Output of a DFT surrogate for real and hypothetical materials.

1. a-Si<sub>0.39</sub>Sr<sub>0.32</sub>Al<sub>0.29</sub>O<sub>0.9</sub>N<sub>0.42</sub>: an ML model of a learned potential mass density ρ<sub>m</sub> 3.43 g/cm^3
2. amorphous Sb33Ge11Si5Se51: an ML model of a learned potential mass density ρ<sub>m</sub> 4.86 g/cm^3
3. a-Ga<sub>14</sub>Ge<sub>48</sub>As<sub>3</sub>Te<sub>35</sub> (at.%): an ML model of a learned potential mass density ρ<sub>m</sub> 5.14 g/cm^3
4. a-SrO–SiO<sub>2</sub>–Sc<sub>2</sub>O<sub>3</sub> (59.7 mol% SrO, 29.8 mol% SiO<sub>2</sub>, 10.5 mol% Sc<sub>2</sub>O<sub>3</sub>): an ML model of a learned potential mass density ρ<sub>m</sub> 3.89 g/cm^3
5. a-Ga<sub>44</sub>Ge<sub>47</sub>Si<sub>9</sub> (at.%): an ML model of a learned potential mass density ρ<sub>m</sub> 4.75 g/cm^3
6. a-Si<sub>0.46</sub>Sr<sub>0.41</sub>La<sub>0.13</sub>O<sub>1.17</sub>N<sub>0.24</sub>: an ML model of a learned potential mass density ρ<sub>m</sub> 4.02 g/cm^3
7. a-Si<sub>0.86</sub>La<sub>0.09</sub>Ta<sub>0.05</sub>O<sub>1.44</sub>N<sub>0.36</sub>: an ML model of a learned potential mass density ρ<sub>m</sub> 3.10 g/cm^3
8. a-Si<sub>8</sub>Te<sub>48</sub>S<sub>44</sub> (at.%): an ML model of a learned potential mass density ρ<sub>m</sub> 4.18 g/cm^3
9. a-Ge<sub>4</sub>As<sub>18</sub>S<sub>78</sub> (at.%): an ML model of a learned potential mass density ρ<sub>m</sub> 2.45 g/cm^3
10. amorphous La59Al29Si12 oxide: an ML model of a learned potential mass density ρ<sub>m</sub> 5.04 g/cm^3
11. amorphous Mg59As41 oxynitride with 39% N: an ML model of a learned potential mass density ρ<sub>m</sub> 3.57 g/cm^3
12. amorphous Al63Sc20Ta17 oxide: an ML model of a learned potential mass density ρ<sub>m</sub> 4.32 g/cm^3
13. a-Mg<sub>0.74</sub>Si<sub>0.26</sub>O<sub>0.66</sub>N<sub>0.4</sub>: an ML model of a learned potential mass density ρ<sub>m</sub> 2.88 g/cm^3
14. a-Ga<sub>12</sub>Ge<sub>24</sub>Se<sub>46</sub>S<sub>18</sub> (at.%): an ML model of a learned potential mass density ρ<sub>m</sub> 4.00 g/cm^3
15. a-La<sub>2</sub>O<sub>3</sub>–Al<sub>2</sub>O<sub>3</sub>–SiO<sub>2</sub> (40.2 mol% La<sub>2</sub>O<sub>3</sub>, 23.8 mol% Al<sub>2</sub>O<sub>3</sub>, 36.1 mol% SiO<sub>2</sub>): an ML model of a learned potential mass density ρ<sub>m</sub> 4.68 g/cm^3
16. a-SiO<sub>2</sub>–SrO–TiO<sub>2</sub> (81 mol% SiO<sub>2</sub>, 10 mol% SrO, 9 mol% TiO<sub>2</sub>): an ML model of a learned potential mass density ρ<sub>m</sub> 2.47 g/cm^3
17. amorphous Te87Mg13 oxide: an ML model of a learned potential mass density ρ<sub>m</sub> 4.63 g/cm^3
18. amorphous Si13Ga7Se55S25: an ML model of a learned potential mass density ρ<sub>m</sub> 3.26 g/cm^3
19. a-Ge<sub>23</sub>As<sub>36</sub>Te<sub>41</sub> (at.%): an ML model of a learned potential mass density ρ<sub>m</sub> 5.09 g/cm^3
20. amorphous Ge17Ga10Te73: an ML model of a learned potential mass density ρ<sub>m</sub> 5.34 g/cm^3
21. a-SiO<sub>2</sub>–TiO<sub>2</sub> (66 mol% SiO<sub>2</sub>, 34 mol% TiO<sub>2</sub>): an ML model of a learned potential mass density ρ<sub>m</sub> 2.61 g/cm^3
22. amorphous As17Si18S38Te27: an ML model of a learned potential mass density ρ<sub>m</sub> 3.32 g/cm^3
23. a-MgO–SiO<sub>2</sub>–Ta<sub>2</sub>O<sub>5</sub>–TiO<sub>2</sub> (40.7 mol% MgO, 35.2 mol% SiO<sub>2</sub>, 9.9 mol% Ta<sub>2</sub>O<sub>5</sub>, 14.3 mol% TiO<sub>2</sub>): an ML model of a learned potential mass density ρ<sub>m</sub> 3.97 g/cm^3
24. a-Ga<sub>12</sub>As<sub>43</sub>S<sub>45</sub> (at.%): an ML model of a learned potential mass density ρ<sub>m</sub> 3.55 g/cm^3
25. a-Si<sub>0.94</sub>Sr<sub>0.06</sub>O<sub>1.48</sub>N<sub>0.3</sub>: an ML model of a learned potential mass density ρ<sub>m</sub> 2.53 g/cm^3
26. amorphous As72Sc28 oxynitride with 13% N: an ML model of a learned potential mass density ρ<sub>m</sub> 3.93 g/cm^3
27. a-TiO<sub>2</sub>–SiO<sub>2</sub>–Ta<sub>2</sub>O<sub>5</sub> (47.6 mol% TiO<sub>2</sub>, 46.6 mol% SiO<sub>2</sub>, 5.8 mol% Ta<sub>2</sub>O<sub>5</sub>): an ML model of a learned potential mass density ρ<sub>m</sub> 3.48 g/cm^3
28. a-Si<sub>0.65</sub>La<sub>0.28</sub>Ti<sub>0.07</sub>O<sub>1.49</sub>N<sub>0.24</sub>: an ML model of a learned potential mass density ρ<sub>m</sub> 3.73 g/cm^3
29. a-Si<sub>0.75</sub>Ta<sub>0.18</sub>Zr<sub>0.07</sub>O<sub>1.91</sub>N<sub>0.12</sub>: an ML model of a learned potential mass density ρ<sub>m</sub> 3.31 g/cm^3
30. a-SiO<sub>2</sub>–SrO–TiO<sub>2</sub> (79 mol% SiO<sub>2</sub>, 16 mol% SrO, 5 mol% TiO<sub>2</sub>): an ML model of a learned potential mass density ρ<sub>m</sub> 2.60 g/cm^3
31. amorphous Si51Sr42Sc7 oxynitride with 15% N: an ML model of a learned potential mass density ρ<sub>m</sub> 3.55 g/cm^3
32. a-Al<sub>2</sub>O<sub>3</sub>–La<sub>2</sub>O<sub>3</sub>–SiO<sub>2</sub> (33.6 mol% Al<sub>2</sub>O<sub>3</sub>, 30.3 mol% La<sub>2</sub>O<sub>3</sub>, 36.1 mol% SiO<sub>2</sub>): an ML model of a learned potential mass density ρ<sub>m</sub> 4.25 g/cm^3